Machine-learned estimates follow: all values approximate what the named method would give, and none is a calculation or measurement. Some random noise has been added.

For Ge containing Mo at an interstitial site attached to the Sn2V complex, the ML-estimated hybrid DFT (HSE06) trapping energy (energy released when the neutral cluster binds one more neutral interstitial) is 2.1 eV.
In the ML-estimated r²SCAN+rVV10 description of Ir(111) bonded to rutile-type RuO₂(110) with 1.0e15 S atoms per square centimetre in between (remark: this method has passed no lab check, and failed one on pairs that react), the relaxed film-substrate work of separation is 0.7 J m⁻².
The ML-estimated hybrid DFT (HSE06) binding energy (positive if they attract) (between neutral defects) for the oxygen self-interstitial paired with tantalum in an interstitial position in InGaZnO4 (No. 10, alloy in an ordered configuration) is 4.7 eV.
When As at a site normally held by Si at an interface site in the Ni₃Sn₄/Si(111) stack (remark: an idealized interface) is treated with ML-estimated DFT (r2SCAN), the dopant segregation energy is about -0.8 eV.
The value we adopt for the ML-estimated DFT (r2SCAN) segregation energy (energy change on moving the dopant from inside the semiconductor to its most stable interface site) of Te on the Si sublattice at the buried interface of IrO₂-covered Si(001) (remark: an idealized interface) is -2.4 eV.
Entry for a single Zr interstitial at the interface of RhGe (MnP type) on Ge(001) (remark: an idealized interface): ML-estimated DFT (r2SCAN) bulk-to-interface transfer energy (dopant energy at the best interface site minus that in the semiconductor) = about -3.3 eV.
The ML-estimated DFT (r2SCAN) number for the dopant segregation energy (best interface site relative to the semiconductor interior, negative if the interface is preferred) of the Rh/Ge(001) interface with Bi occupying one Ge site (remark: an idealized interface) is -0.88 eV.
The ML-estimated r²SCAN+rVV10 data give the relaxed work of separation (cost per unit area of detaching the film, with the impurity on the more favourable face) for the Rh(001)/δ-MoN-type MoN(10-11) interface with an amount of Cl equivalent to 3/4 ML (remark: this method has passed no lab check, and failed one on pairs that react) as 1.60 J m⁻².
Modelling the antimony-lithium pair (Sb_Zn–Li_i) in ZnTe with ML-estimated hybrid DFT (HSE06), one finds that the E_bind (> 0 is attractive) for neutral defects is 0.8 eV.
As for a film of Ag(001) on delafossite-type PdCoO₂(01-12) with 3.5 atoms of F per square nanometre at the interface (remark: this method has passed no lab check, and failed one on pairs that react), the work of separation with ML-estimated r²SCAN+rVV10 comes out at about 1.8 J m⁻².
The ML-estimated hybrid DFT (HSE06) pair binding energy (isolated defects minus complex) for neutral defects for interstitial O next to interstitial Ti in HfSiO4 (I41/amd) is 5.5 eV.
For the ScIr/Si(111) heterointerface hosting an extra Ag atom between lattice sites (remark: an idealized interface), we find the ML-estimated DFT (r2SCAN) interfacial segregation energy (energy at the preferred interface site, taking the semiconductor interior as zero) to be about -2.24 eV.
